In place of calculations or measurements, all entries below give a machine-learned model's estimate of what the named method would yield. Some random noise has been added.

The ML-HSE06 result for the neutral complex binding energy of a single Ti adatom next to a single Cu adatom in ML WSe<sub>2</sub> is about 1.1 eV.
The value we adopt for the ML-r²SCAN+rVV10 relaxed film-substrate work of separation of YB<sub>6</sub>(111) coated with Sb(0001), with 6.1 atoms/nm² of N at the boundary (remark: this method has passed no lab check, and failed one on pairs that react) is 0.5 J/m².
ML-r2SCAN puts the segregation energy (best interface site versus semiconductor bulk, negative values favour pile-up) for one Se atom in place of a host Si atom in the interfacial region of LaGe/Si(110) (remark: an idealized interface) at about -3.0 eV.
ML-r2SCAN segregation energy (best interface site versus semiconductor bulk, negative values favour pile-up) for the Zn-on-Si substitution placed at the Pt<sub>2</sub>Si (ThH2 type)-on-Si(110) interface (remark: an idealized interface): -1.4 eV.
Note that the ML-r2SCAN segregation energy (dopant energy at the best interface site minus that inside the semiconductor) for an extra Cl atom between lattice sites where alpha-FeSi<sub>2</sub> (tetragonal) meets Si(100) (remark: an idealized interface) is -3.4 eV.
Here the relaxed work of separation (cost per unit area of detaching the film, with the impurity on the more favourable face) for the Pb(111)/MgO(110) boundary decorated with O at a coverage of 0.50 ML (remark: this method failed a lab check: a work of adhesion's change between two substrates) is given by ML-r²SCAN+rVV10 as about 1.12 J/m².
Estimated energy of segregation (dopant at the optimal interface site minus dopant in the semiconductor) for the Co_i defect placed at the ZrGe-on-SiGe(100) interface (remark: an idealized interface) (ML-r2SCAN): about -2.6 eV.
In ML-HSE06, the complex binding energy for neutral defects (positive if bound) associated with a P monovacancy adjacent to an interstitial Pd atom in indium phosphide InP is 2.3 eV.
For a system consisting of ML WSe<sub>2</sub> with Te on the Se sublattice sitting right next to a single Ta adatom, the ML-HSE06 binding energy (separated minus paired, all defects neutral) is about -2.0 eV.
Question: For a layer of Ag(111) on a substrate of W-terminated WC(0001) with 1.4e15 Cl atoms per square centimetre sandwiched between them (remark: not checked against measurements), what is the separation energy per unit area (after relaxation, impurity kept on the side that minimizes the energy) in ML-r2SCAN? Answer: about 1.3 J/m².
What does ML-HSE06 give for the pairing energy for neutral pair from neutral constituents (positive = bound) of a defect pair of an interstitial manganese atom and an interstitial cobalt atom in InGaZnO4 (P2/m, long-range-ordered alloy)? about 1.0 eV.
Here the relaxed work of adhesion for a film of TiN(001) on Ni<sub>2</sub>B(101) with Mn at a coverage of 0.33 ML at the interface (remark: this method has passed no lab check, and failed one on pairs that react) is given by ML-r²SCAN+rVV10 as 3.6 J/m².
If ML-r2SCAN is used for the P-on-Si substitution in the interfacial region of Mo<sub>3</sub>Ge/Si(110) (remark: an idealized interface), the resulting segregation energy (final minus initial energy as the dopant leaves the semiconductor interior for the best interface site) is -0.9 eV.
Next is Pt on Si's site next to interstitial F in α-quartz SiO2 (P3221), where ML-HSE06 puts the E$_{bind}$ (neutral defects, energy released on pairing) at 3.4 eV.
In the ML-r²SCAN+rVV10 description of a film of Ru(0001) on LiF(001) with a sheet density of 9.2e14 S atoms per cm² at the interface (remark: this method failed a lab check: a work of adhesion's change between two substrates), the work of separation (relaxed separated slabs minus the joined interface, per unit area, with the impurity on its preferred side) is about 0.2 J/m².
In this work, the binding energy of the complex for neutral pair from neutral constituents (> 0 is attractive) for a complex of a substitutional antimony impurity at the tungsten site and a vacancy on the selenium sublattice in 2H-WSe2 (#194) at the ML-HSE06 level is 1.90 eV.
